Crystal  Symmetry  System  Method  Ionization potential [eV]
GaTaO4  I41/a  (101) surface, from the bulk band edges  ML-DFT-HSE06  7.97
MnTeF6  P-1  (011) surface, from the bulk band edges  ML-DFT-HSE06  7.84
MnSr₂O₄  Fddd, #70  (010) slab, from the bulk band edges  ML-DFT-HSE06  5.69
BaCu₂SiSeS₃  Cm, #8  (010) slab, from the bulk band edges  ML-DFT-r2SCAN  4.86
Pb₃Cr₄P₆O₂₄  P-1, #2  (001) slab, from the bulk band edges  ML-r²SCAN+U  6.15
PdZnO₃  C2/m, #12  (401) slab, from the bulk band edges  ML-DFT-r2SCAN  6.67
InSr₂S₄  P-1, #2  (212) slab, from the bulk band edges  ML-DFT-HSE06  5.44
ScAgS₂  I-42d, #122  (001) slab, from the bulk band edges  ML-DFT-r2SCAN  6.91
AgRb₄F₅  I4, #79  (101) slab, from the bulk band edges  ML-DFT-r2SCAN  4.32
strontium disulfide (SrS₂)  C2/c, #15  (111) slab, from the bulk band edges  ML-DFT-HSE06  5.06
Cs2K4Ni2H12Pt  P-1  (001) surface, from the bulk band edges  ML-DFT-r2SCAN  3.07
BSeF  C2/m, #12  (010) slab, from the bulk band edges  ML-DFT-r2SCAN  6.40